Compound; Space group; System; Functional; Remark; Result
AgLuTe₂; I4̄2d; neutral Ag vacancy defect (VAg), Ag-rich chemical potentials; ML-r2SCAN; -; defect formation energy 0.72 eV
CaZrIr₂Ga; I4̄m2; -; ML-r2SCAN; -; B_0 128 GPa
glassy arsenic-tellurium-selenium (23 at.% As, 20 at.% Te and 57 at.% Se); -; -; ML-r2SCAN+rVV10; a learned potential made the glass; elastic modulus (E) 15.2 GPa
In0.875Ga0.125As/In0.5Al0.5As0.6875Sb0.3125 on InP(001); -; -; ML-HSE06 + SOC; this method failed a lab check; hole barrier from the first layer into the second layer -0.08 eV
Zn2MnSnBiO8; C2; (100) surface; ML-r2SCAN; -; VBM depth below vacuum 5.80 eV
Zr₂Ti₇Au₄C₈ (001); Cm; -; ML-r2SCAN; -; r²SCAN ΔE_ads(H) -0.05 eV
interface between TiN(001) and NiSi₂(111); -; -; ML-r2SCAN+rVV10; this method failed a lab check; interfacial work of separation 1.54 J m-2
Sr₄La₂Tm₃Re₃B₁₈; Pmm2; -; ML-r2SCAN; -; modulus of rigidity (G) 88 GPa
NdMg₂Ag; Fm3̄m; -; ML-r2SCAN; -; modulus of rigidity (G) 21.9 GPa
Sr₅Sn₂As₆ (041); Pbam; -; ML-r2SCAN; -; r²SCAN ΔE_ads(C) 3.91 eV
La₂CuO₄; P4/ncc; Cu vacancy migration, ion charge: 2, path: the easiest; ML-r2SCAN on a learned potential's paths; -; diffusion barrier 1.72 eV
Ba4Te3; I-43d; -; ML-r2SCAN+rVV10; -; B_0 29.9 GPa
Al₂O₃; R3̄c; S on the O site (SO); ML-r2SCAN; further charges may be stable; (+/0) CTL above the VBM 1.78 eV
cubic Sc₃InN(111) grown on monoclinic ZrS₃(001); -; -; ML-r2SCAN+rVV10; this method failed a lab check; interfacial work of separation 2.64 J m-2
AgScO₂; R3̄m; Agᵢ diffusion, ion charge: 1, path: the easiest; ML-r2SCAN on a learned potential's paths; -; diffusion barrier 0.12 eV
bilayer VPS4; -; -; ML-r2SCAN+rVV10; this method failed a lab check; work of adhesion 0.246 J m-2
LaPr₂YIr₂O₉; C2/m; Ir and Y on each other's sites, charge: 0; ML-r2SCAN; -; close anti-site pair energy 2.14 eV
Ba2MgPN; P21/m; (100) surface, from the bulk band edges; ML-HSE06; -; VBM depth below vacuum 2.29 eV
glassy In₁₇.₉Sn₈.₅W₇.₄O₆₆.₂; -; -; ML-r2SCAN with HSE06's shift; "a learned potential made the glass; this method failed a lab check"; predicted Tauc gap 3.33 eV
monoclinic SrNb₂O₆(010) grown on tetragonal CdZnTe₂(100) [zincblende (110)]; -; -; ML-r2SCAN+rVV10; this method failed a lab check; interfacial work of separation 0.37 J m-2
Zn dissolved in Ag at 500 K; -; -; ML-r2SCAN; -; segregation free energy at grain boundaries (ΔF_seg) -0.14 eV
Mg₂Ga; P6̄2c; -; ML-r2SCAN; -; bulk resistivity at room temperature 30.8 uOhm cm
Al₃Cd₂Si₈P₇; C2; -; ML-r2SCAN+rVV10; without LO-TO splitting; highest phonon wavenumber at q = 0 (without LO–TO splitting) 519 cm⁻¹
PbWSiN₄; P6₃; -; ML-r2SCAN; -; B_0 60 GPa